Calculated results with some random noise added

Carbon on the oxygen site paired with lanthanum replacing a zirconium atom in HfZrO4 in Pc (an ordered alloy) was studied in approximate HSE06 (remark: the host may rearrange around C_O–La_Zr(+5); C_O–La_Zr(+5) may not be converged; the host may rearrange around C_O–La_Zr(+3)), where its distance of the +5/+3 level below the conduction band equals 2.36 eV. The Sn_Hf-Sr_Hf pair in monoclinic HfO2 was studied in approximate HSE06 (remark: the host may rearrange around Sn_Hf–Sr_Hf(0)), where its 0/-2 thermodynamic level (from VBM) equals 1.17 eV. The nearest-neighbour configuration of substitutional Ge on the Al site and C on the O sublattice in α-Al2O3 was studied in approximate HSE06 (remark: C_O–Ge_Al(+7) can rearrange into a lower defect; C_O–Ge_Al(+7) is lower with its parts further apart; C_O–Ge_Al(+7) may not be converged; C_O–Ge_Al(+5) may not be converged; the host may rearrange around C_O–Ge_Al(+7)), where its position of the +7/+5 level above the VBM equals 0.58 eV. Within approximate HSE06, a complex of beryllium on the silicon site and substitutional titanium on the silicon sublattice in 4H-SiC in P63mc is found to have a E_C − ε(0/-1) of 2.79 eV. Within approximate HSE06, a Zn vacancy beside Ga on the Zn site in InGaZnO4 in P2/m (an ordered alloy) (remark: the host may rearrange around Ga_Zn–v_Zn(+2); a lower state of Ga_Zn–v_Zn(+2) may be missing; the host may rearrange around v_Zn(+1); a lower state of v_Zn(+1) may be missing) is found to have a Fermi-level-dependent binding energy at the valence band's top of 0.04 eV. The C_O-Ge_In complex in bixbyite In2O3 was studied in approximate HSE06 (remark: at or just beyond a band edge in HSE06), where its +3/0 level relative to the VBM equals 3.1 eV. Within approximate HSE06, Ag on Zn's site next to interstitial Zn in wurtzite ZnO is found to have a neutral complex dissociation energy of 3.41 eV. Cl on S's site next to Re on Mo's site in 2H-MoS2 in P63/mmc was studied in approximate HSE06 (remark: the donor level of Re_Mo is probably too deep), where its binding energy with pair and constituents neutral equals 0.56 eV. Antimony migration by the interstitial mechanism in BN in F-43m (zinc-blende, charge +3) was studied in approximate r2SCAN (remark: r2SCAN's barrier changed by -0.38 eV from the smaller supercell to the larger, so it may not be converged in the cell's size), where its migration energy (in all three dimensions) equals 6.36 eV. Within approximate HSE06, a nearest-neighbor pair of titanium replacing a gallium atom and chlorine replacing an oxygen atom in beta-Ga2O3 in C2/m is found to have a pair binding energy (Cl_O(+1) + Ti_Ga(+1) → Cl_O–Ti_Ga(+2)) of -0.71 eV. Interstitial W diffusion in GeO2 in P42/mnm (rutile, charge +6) was studied in approximate r2SCAN (remark: r2SCAN's barrier changed by -0.87 eV from the smaller supercell to the larger, so it may not be converged in the cell's size; In r2SCAN a form with the displaced host atom further from the guest, or the host further rearranged, lies up to 0.9 eV below the lowest compact form), where its kinetic barrier to long-range diffusion (along [0 0 1]) equals 1.69 eV. Within approximate HSE06, the Al vacancy beside a S atom occupying a N site in wurtzite AlN (remark: S_N–v_Al can rearrange into a lower defect) is found to have a transition level above valence band (+1/0) of 2.2 eV.